A fitted model's guesses

LaAgAu$_2$ [Fm$\bar{3}$m]
functional: ML-r2SCAN
compression modulus: 86 GPa

rock salt-structured MgO(110)–Ba(110) interface
functional: ML-r2SCAN+rVV10
remark: this method failed a lab check
interfacial work of separation: 1.46 J m⁻²

GeS [Pnma], Sb replacing Ge (Sb$_{Ge}$)
functional: an ML model of the study of a defect (r2SCAN+rVV10, against HSE06's band edges)
remark: further charges may be stable
defect formation energy at mid-gap under the most favorable growth conditions: 0.71 eV

Zn8TeSe2S5 [P-4]
functional: ML-r2SCAN and r2SCAN+rVV10
total (electronic + ionic) dielectric constant: 9.1